Values estimated by a neural network.

Zn2As2O5 (P21/c) | ML-r2SCAN | valence-band hole effective mass: 2.8 mₑ